# Surrogate-model predictions for materials that may not exist

Fe₅B₂S (101) (I4/mcm) was studied in ML-r2SCAN meta-GGA, where its surface energy per unit area equals 1.74 J/m2.

Within ML-r2SCAN meta-GGA, the (0001) surface of CoLi5 (R-3c) is found to have a workfunction of 2.97 eV.

Within ML-r²SCAN+rVV10 with HSE06 band edges, interstitial hydrogen (Hᵢ) in Bi₂TeS₂ (R3m) (remark: further charges may be stable) is found to have a (0/+1) CTL above the VBM of 1.16 eV.

V₄CrGa (C2/m) was studied in ML-r2SCAN meta-GGA, where its predicted band gap equals 0.00 eV.